# A fitted model's guesses for known or invented materials (not first-principles results)

- Sc6Ti2O (space group Fm-3m): ML-r2SCAN+rVV10 formation energy per atom -0.62 eV atom⁻¹
- BaSr2PtO6 (space group P21/c): ML-DFT (PBEsol) G-modulus 33.0 GPa
- Ta3Sc gate on HfO2, with 2 O/nm² at the interface: ML-r2SCAN meta-GGA (remark: a learned potential made the glass; this method failed a lab check) effective work function 3.58 eV
- amorphous SiO2/HfO2 gate stack with 75% Lu–25% La oxide dipole layer: ML-r2SCAN meta-GGA (remark: a learned potential made the glass; this method failed a lab check; the HfO2 is largely crystalline) threshold voltage shift -0.348 V
- PdTe2/monolayer GaSe contact: ML-r2SCAN+rVV10 with HSE06 band edges (remark: this method failed a lab check) n-SBH 1.32 eV
- HfSi2O6 (space group C2/c): ML-HSE06 hybrid DFT (remark: without LO-TO splitting) highest-frequency Γ mode without LO–TO splitting 1125 cm^-1
- Cd0.5Mg0.5S0.625Se0.375–AlSb heterointerface, (001) orientation, at the in-plane lattice constant of InP: ML-HSE06+SOC (remark: this method failed a lab check) electron barrier from Cd0.5Mg0.5S0.625Se0.375 into AlSb 0.57 eV
- Cd2MgO3 (space group Cmc21), (110) surface, from the bulk band edges: ML-HSE06 hybrid DFT valence band maximum below the vacuum level 6.64 eV